These calculated values have been blurred a little, so none is exact

approximate HSE06 gives a single In atom replacing Ga and a vacant Ga site side by side in wurtzite GaN (remark: In_Ga–v_Ga can rearrange into a lower defect) a binding energy of the complex formed via In_Ga(0) + v_Ga(-3) → In_Ga–v_Ga(-3) of 0.15 eV.

approximate HSE06 gives Ge on Si's site next to a vacancy of Si in β-Si3N4 (remark: Ge_Si–v_Si can rearrange into a lower defect; v_Si can rearrange into a lower defect) a binding energy associated with Ge_Si(0) + v_Si(-1) → Ge_Si–v_Si(-1) of 0.54 eV.

approximate HSE06 gives the N_P-V_P complex in zinc-blende GaP (remark: N_P–v_P(-3) can rearrange into a lower defect; N_P–v_P can rearrange into a lower defect; v_P(-3) can rearrange into a lower defect; v_P can rearrange into a lower defect; a lower state of v_P(-3) may be missing) a binding energy of the -3 complex of 0.51 eV.

approximate HSE06 gives Al on the Sn site next to Zn in place of one Sn atom in rutile SnO2 in P42/mnm a charge-conserving binding energy for Al_Sn(-1) + Zn_Sn(-1) → Al_Sn–Zn_Sn(-2) of 0.48 eV.

approximate HSE06 gives F at a site normally held by O and N at a site normally held by O side by side in ferroelectric orthorhombic HfO2 a binding energy for E_F pinned at mid-gap of 0.4 eV.

approximate HSE06 gives the Si_Al substitutional defect with Ga substituting for Al as its nearest neighbour in theta-Al2O3 in C2/m an energy gain upon Ga_Al(0) + Si_Al(+1) → Ga_Al–Si_Al(+1) of 0.24 eV.

approximate HSE06 gives the La_Hf-Mg_Hf complex in Hf0.5Zr0.5O2 in hafnia's polar orthorhombic form, with Hf and Zr in alternate (001) planes (remark: the host may rearrange around La_Hf–Mg_Hf(+1); the host may rearrange around Mg_Hf(+1); a lower state of Mg_Hf(+1) may be missing) a binding energy of the pair in charge state +1 of 1.3 eV.

approximate HSE06 gives Hf on the Al sublattice with the N interstitial as its nearest neighbour in wurtzite AlN a binding energy (positive if they attract) (between neutral defects) of 3.26 eV.

approximate HSE06 predicts that a hydrogen interstitial next to an extra, interstitial hydrogen atom in monoclinic ZrO2 in P21/c has an association energy for H_i(-1) + H_i(+1) → H_i–H_i(0) of 0.82 eV.

approximate HSE06 gives the first-neighbour pair formed by Mg substituting for Ga and a vacant Ga site in zinc-blende GaAs in F-43m (remark: Mg_Ga–v_Ga(0) can rearrange into a lower defect; the host may rearrange around Mg_Ga–v_Ga(0); Mg_Ga–v_Ga can rearrange into a lower defect; v_Ga can rearrange into a lower defect) a binding energy for all-neutral constituents of 0.87 eV.

approximate HSE06 gives the Li_Zn-N_O pair in crystalline InGaZnO4, with Ga and Zn ordered in rows (remark: N_O(+4) may not be converged) a binding energy (attraction positive) for Li_Zn(-1) + N_O(+4) → Li_Zn–N_O(+3) of 0.7 eV.

approximate HSE06 gives P on the Si sublattice immediately neighbouring the Si vacancy in zinc-blende SiGe in F-43m (an ordered alloy) (remark: P_Si–v_Si(-3) can rearrange into a lower defect; P_Si–v_Si can rearrange into a lower defect; P_Si(+1) can rearrange into a lower defect) a stabilization energy of the pair in P_Si(+1) + v_Si(-3) + e⁻ → P_Si–v_Si(-3) of 0.99 eV.

approximate HSE06 predicts that In on Ga's site next to Zr on Ga's site in β-Ga2O3 has a binding energy (positive if they attract) (Fermi level at the host's own trapped hole's level) of -0.16 eV.

approximate HSE06 gives the Sn_Si-Sn_Si complex in c-Si a neutral complex dissociation energy of -0.24 eV.

approximate HSE06 predicts that an empty Si lattice site with an empty O lattice site as its nearest neighbour in HfSiO4 in I41/amd (remark: v_O–v_Si can rearrange into a lower defect; v_Si(-4) may not be converged; v_Si can rearrange into a lower defect) has a binding energy (positive if they attract) (v_O(+1) + v_Si(-4) → v_O–v_Si(-3)) of 3.39 eV.